| compound | symmetry | system | method | remark | result |
|---|---|---|---|---|---|
| amorphous Sb88Ta12 oxynitride with 32% N | - | - | an ML model of a learned potential | - | mass density 5.50 g cm⁻³ |
| Sm₂Ti₂O₅S₂ | I4/mmm | missing titanium atom, growth conditions most conducive to defect formation | ML-r2SCAN with HSE06 band edges | further charges may be stable | defect formation energy E^f for a mid-gap Fermi level 4.13 eV |
| K₂TaV₃O₈ | R3 | (011̄2) face | ML-DFT-r2SCAN | - | surface energy 0.80 J m-2 |
| Ba2NaAs3 | C2/m | - | ML-r2SCAN+rVV10 | - | electron band mass 0.54 m_e |
| Rb₂PaWO₆ | Fm3̄m | (111) face | ML-RPBE | - | RPBE adsorption energy of N 0.07 eV |
| LiCaGaN₂ | P2₁/c | - | ML-r2SCANh | - | total (electronic + ionic) dielectric constant 14.7 |
| MgBeSn₂P₄ | I4̄ | thulium on the magnesium site | ML-DFT-HSE06 | further charges may be stable; 4f levels left out | (0/+) defect level above the top of the valence band 1.82 eV |
| LaY₂Ag₆ | P6/mmm | (101̄2) face | ML-DFT-r2SCAN | - | work function φ 3.34 eV |
| RbCdCl3 | Pnma | Tm on Cd's site, in the growth that favours it most | ML-r2SCAN+rVV10 with HSE06 band edges | further charges may be stable | defect formation energy E^f for a mid-gap Fermi level -0.44 eV |
| Zr3V3As2 | R32 | - | ML-DFT-r2SCAN | - | compression modulus 140 GPa |
| GeNTe | C2/m | (310) face | ML-DFT-r2SCAN | - | surface energy 0.09 J m-2 |
| Ba2Li2NiO2Se2 | I4/mmm | Li migration by the vacancy mechanism, charge: 1, path: the easiest | ML-r2SCAN on a learned potential's paths | - | migration energy 0.59 eV |
| La4CeN5 | I4 | neutral N vacancy, N-rich | ML-DFT-r2SCAN | - | ΔEf 2.77 eV |
| Ag₂CdGeS₄ | I4̄2m | cadmium-on-silver antisite | ML-DFT-HSE06 | further charges may be stable | (0/+) defect level above the top of the valence band 1.60 eV |
| AlAs/Zn₀.₄₃₇₅Cd₀.₅₆₂₅S interface on AlAs(001) | - | - | ML-HSE06+SOC | this method failed a lab check | band offset CBM(Zn₀.₄₃₇₅Cd₀.₅₆₂₅S) − CBM(AlAs) -0.59 eV |
| NaCl(100) [Fm3̄m]/Rb₂S₃(010) [Cmc2₁] interface | - | - | ML-r2SCAN+rVV10 | this method failed a lab check | work of interfacial separation 0.29 J m-2 |